Estimates for ideal, clean interfaces

Compound; Method; Remark; Result
tetragonal K2PtCl4(111) deposited on cubic Rb2S(110); ML-r2SCAN+rVV10; -; work of separation per unit area 0.42 J/m2
hexagonal BaAg5(0001) deposited on hexagonal Zr3Al3C5(0001); ML-r2SCAN+rVV10; -; work of separation per unit area 2.13 J/m2
Cmcm ScSi(010) on Im-3m Na(100); ML-r2SCAN+rVV10; -; work of separation per unit area 0.74 J/m2
hexagonal Mg(0001) deposited on hexagonal SrPd5(0001); ML-r2SCAN+rVV10; -; work of separation per unit area 3.87 J/m2
La-terminated La2SiO5(010) with an Ir(111) overlayer; ML-r2SCAN+rVV10; this method failed a lab check: a work of adhesion's change between two substrates; interface separation energy 1.08 J/m2
TiAl-terminated Ti3AlN(001) with a Mo(110) overlayer; ML-r2SCAN+rVV10; this method has passed no lab check, and failed one on pairs that react; interface separation energy 3.92 J/m2
tetragonal FePt(001) deposited on cubic LaZn(111); ML-r2SCAN+rVV10; -; work of separation per unit area 3.3 J/m2
hexagonal Re(10-11) deposited on tetragonal BaS3(101); ML-r2SCAN+rVV10; this method failed a lab check: work of separation; work of separation per unit area 2.69 J/m2
hexagonal LaCu2(0001) deposited on cubic K2Te(111); ML-r2SCAN+rVV10; this method failed a lab check: work of separation; work of separation per unit area 0.48 J/m2
hexagonal Mg(0001) deposited on cubic HfW2(111); ML-r2SCAN+rVV10; -; work of separation per unit area 3.66 J/m2
cubic ZrRh3(100) deposited on cubic MgAl2O4(100); ML-r2SCAN+rVV10; this method failed a lab check: work of separation; work of separation per unit area 2.71 J/m2
I4/mmm TiAl3(001) on I-42m NiSi3P4(100); ML-r2SCAN+rVV10; this method failed a lab check: work of separation; work of separation per unit area 2.68 J/m2